# Surrogate-model predictions for known or invented materials (not first-principles results)

In3Si2Pd8Se2S3 in I-43m was studied in ML-DFT-HSE06, where its estimated energy gap equals 0.0 eV.